Output of a DFT surrogate for known or invented materials (not calculations)

| Compound | Space group | Theory | Result |
|---|---|---|---|
| La1 Na1 Te3 Zn1 | Cmcm, no. 63 | ML-r²SCAN+rVV10 | m$_h$* 0.74 m_0 |
| La1 Lu3 Se10 Ti2 | Pnma, no. 62 | ML-HSE06 with spin-orbit coupling where it matters, averaged at 300 K, over all directions | HSE06 mean hole effective mass m$_h$* 0.49 m_0 |
| Ca3 Hg4 Se7 | P2/c, no. 13 | ML-r²SCAN+rVV10, without spin-orbit coupling, averaged at 300 K, over all directions | average effective mass of holes 1.15 m_0 |
| O6 Si1 Sr2 Zr1 | Fm$\bar{3}$m, no. 225 | ML-r²SCAN | m$_h$* 1.72 m_0 |
| HgZn(SHfN)4 | I-4 | ML-r²SCAN | m$_h$* 1.09 m_0 |
| TmYO2Cl2 | P3m1 | ML-r²SCAN | m$_h$* 2.12 m_0 |
| As1 O4 Sr1 Tl1 | Pmmm, no. 47 | ML-r²SCAN | m$_h$* 1.66 m_0 |
| Cl15 Li2 Sc1 Tl1 Y3 | R$\bar{3}$, no. 148 | ML-r²SCAN+rVV10 | m$_h$* 3.8 m_0 |
| Al3 Co5 Mn9 O36 Zn6 | C2/c, no. 15 | ML-r²SCAN+U | m$_h$* 8.0 m_0 |
| Rb3CsU2O8 | P-3m1 | ML-r²SCAN | m$_h$* 3.5 m_0 |
| Ge1 Na2 S4 Sr1 | R3c, no. 161 | ML-r²SCAN | m$_h$* 1.54 m_0 |
| Ba2Sr4AtN3F2 | P212121 | ML-r²SCAN+rVV10 | m$_h$* 9.5 m_0 |
| C2 Ca1 O6 Tl2 | R$\bar{3}$m, no. 166 | ML-r²SCAN+rVV10 | m$_h$* 2.66 m_0 |
| C$_{10}$H$_{21}$NO$_7$ | P2$_1$, no. 4 | ML-r²SCAN | m$_h$* 11.6 m_0 |
| Ga3 O4 | P$\bar{1}$, no. 2 | ML-r²SCAN | m$_h$* 2.16 m_0 |
| silver indium selenide (AgInSe$_2$) | I$\bar{4}$2d, no. 122 | ML-HSE06 with spin-orbit coupling where it matters, averaged at 300 K, over all directions | HSE06 mean hole effective mass m$_h$* 0.60 m_0 |
| K2 S1 Se2 Zr1 | C2/m, no. 12 | ML-r²SCAN | m$_h$* 1.00 m_0 |
| Ca1 Hg1 In2 O6 | Pmc2$_1$, no. 26 | ML-r²SCAN+U | m$_h$* 5.4 m_0 |
| Cs10 In3 K5 O15 Sc2 | Cm, no. 8 | ML-r²SCAN+rVV10 | m$_h$* 10.3 m_0 |
| B6 Ca1 O12 Sr2 | Cmce, no. 64 | ML-r²SCAN | m$_h$* 3.16 m_0 |
| Ag1 F12 Fe3 Rb2 | P$\bar{1}$, no. 2 | ML-r²SCAN+U | m$_h$* 16.5 m_0 |
| Al1 Cr1 Ge1 Ni1 O6 | R3, no. 146 | ML-r²SCAN+U | m$_h$* 6.4 m_0 |
| yttrium metaborate (YB$_3$O$_6$) | I$\bar{4}$, no. 82 | ML-r²SCAN | m$_h$* 3.3 m_0 |
| Hf2 Li4 Mn1 O7 | Cc, no. 9 | ML-r²SCAN+U | m$_h$* 14.2 m_0 |